# Predictions of a model fitted to DFT for possibly hypothetical materials (not first-principles results)

With ML-DFT (r2SCAN), we obtain for Y8Sn3GeBi12 [Fmmm] a cohesive energy (E_coh) of 3.74 eV/atom. Calculations on RhMn2S4 [Fd-3m] with ML-DFT (r2SCAN) yield a cohesive energy (E_coh) of 4.20 eV/atom. With ML-DFT (r2SCAN), we obtain for CrNi15P64 [C2] a cohesive energy (E_coh) of 3.83 eV/atom. Calculations on Cu6BiPIrIO12 [Fm-3m] with ML-DFT (r2SCAN) yield a cohesive energy (E_coh) of 4.16 eV/atom. Calculations on Zr7WC8 [Fm-3m] with ML-DFT (r2SCAN) yield a cohesive energy (E_coh) of 7.69 eV/atom. With ML-r²SCAN+rVV10, we obtain for PuCdSnSb3 [F-43m] a cohesive energy (E_coh) of 3.11 eV/atom. Calculations on SrSn [I41/amd] with ML-DFT (r2SCAN) yield a cohesive energy (E_coh) of 3.26 eV/atom. With ML-DFT (r2SCAN), we obtain for Ru3As2 [P63/mmc] a cohesive energy (E_coh) of 4.91 eV/atom. With ML-DFT (r2SCAN), we obtain for Nb6AsC4 [Cmcm] a cohesive energy (E_coh) of 7.23 eV/atom. Calculations on K3La3InS8 [R-3m] with ML-r²SCAN+rVV10 yield a cohesive energy (E_coh) of 4.63 eV/atom. Calculations on anticotunnite Li2S with ML-r²SCAN+rVV10 yield a cohesive energy (E_coh) of 3.58 eV/atom. Calculations on Al2Cu6Si4Rh3 [P4/mmm] with ML-DFT (r2SCAN) yield a cohesive energy (E_coh) of 4.71 eV/atom. Calculations on K2Sb2TeSe3 [P1] with ML-r²SCAN+rVV10 yield a cohesive energy (E_coh) of 2.97 eV/atom. With ML-DFT (r2SCAN), we obtain for Ba2Au3GaGe4 [P-4m2] a cohesive energy (E_coh) of 3.81 eV/atom. Calculations on Sr2SO5 [Cmcm] with ML-DFT (r2SCAN) yield a cohesive energy (E_coh) of 5.04 eV/atom. With ML-r²SCAN+rVV10, we obtain for C3H12NNaO8Ta2 [P-1] a cohesive energy (E_coh) of 4.84 eV/atom.